Note: every value here is a machine-learned estimate of the named method's result; none was calculated or measured. Some random noise has been added.

If you need the impurity-modified work of separation for the V(110)/paratellurite-type TeO2(101) interface after the addition of a sheet density of 1.0e15 Mg atoms per cm² (remark: not checked against measurements), ML-predicted r2SCAN gives about 2.4 J/m2.
The ML-predicted r2SCAN number for the segregation energy (final minus initial energy as the dopant leaves the semiconductor interior for the best interface site) of substitutional Bi on the Ge site where Yb meets Ge(110) (remark: an idealized interface) is -2.4 eV.
This section concerns germanium with the Ag interstitial sitting right next to the B-on-Ge substitution, whose pair binding strength (energy by which the neutral pair lies below its separate neutral constituents) in ML-predicted HSE06 is 0.80 eV.
As for a defect pair in monolayer MoSe2 with a single C atom replacing Mo next to one Mn atom in place of a host Mo atom (remark: all defects neutral), the pairwise binding energy with ML-predicted HSE06 comes out at 0.8 eV.
With exchange and correlation described by ML-predicted r2SCAN, the bulk-to-interface segregation energy for Sn at a site normally held by Ge located at the Ge(110)/NbSi2 (CrSi2 type) boundary (remark: an idealized interface) is about -0.2 eV.
The short answer is that the ML-predicted r2SCAN+rVV10 relaxed work of separation (cost per unit area of detaching the film, with the impurity on the more favourable face) for a film of Co(0001) on molybdenum disilicide-type WSi2(001) with 4.9 atoms/nm² of O at the interface (remark: this method has passed no lab check, and failed one on pairs that react) is 2.28 J/m².
Estimated bulk-to-interface transfer energy (dopant energy at the best interface site minus that in the semiconductor) for an interface between amorphous Al2O3 and Si3Ge(001) containing the Bi-on-Si substitution (remark: an idealized interface; a learned potential made the glass) (ML-predicted r2SCAN): -1.2 eV.
Modelling Fe(110) on baddeleyite-type ZrO2(001) with 1.1e15 atoms/cm² of H between them (remark: not checked against measurements) with ML-predicted r2SCAN, one finds that the relaxed separation work is 0.6 J/m2.
The ML-predicted HSE06 prediction for the binding energy (cost of moving the two defects far apart, all species neutral) of a single As atom replacing Ge as a nearest neighbour of vanadium substituting for Ge in germanium is 0.9 eV.
